| compound | symmetry | system | functional | average electron effective mass [mₑ] |
|---|---|---|---|---|
| Cu3(MoO3)2Br2 | P-1 | - | ML-r²SCAN | 4.2 |
| TlGaF6 | Pn-3 | carriers: electrons | ML-HSE06 with spin-orbit coupling where it matters | 0.51 |
| ZnNbUO6 | C2/c | - | ML-r²SCAN | 5.2 |
| CsKLi2MgBi2 | P63/mmc | - | ML-r2SCAN+rVV10 | 0.132 |
| MgZnBe2Te4 | Pc | - | ML-r2SCAN+rVV10 | 0.47 |
| InTa(GeO4)2 | C2/m | - | ML-r²SCAN | 0.57 |
| Al2HfO5 | Cmc21 | - | ML-r²SCAN | 0.88 |
| Ba4CoTaO8 | Cmmm | - | ML-r2SCAN+U | 3.7 |
| CsAgCdTe2 | I-4m2 | - | ML-r2SCAN+rVV10 | 0.178 |
| C8H12BrN3O | P-1 | - | ML-r2SCAN+rVV10 | 6.1 |
| Ba8Sr2La3H23S3 | I-4 | - | ML-r²SCAN | 1.57 |
| AgCu2RuF8 | P-1 | - | ML-r²SCAN | 10.0 |
| LiMgAlSe3 | Cc | - | ML-r2SCAN, over all directions | 0.28 |
| TlNpSnCl6 | P-31c | - | ML-r2SCAN+U | 20.3 |
| RbCa3GeICl8 | P21/c | - | ML-r2SCAN+rVV10 | 2.38 |
| CsNaSbClF6 | Cmc21 | - | ML-r²SCAN | 0.95 |